Surrogate-model predictions

Calculations on the β-Mn-type Mo3Al2C(110)/bcc chromium(110) interface with ML-estimated r²SCAN+rVV10 yield an interface separation energy of 3.67 J/m².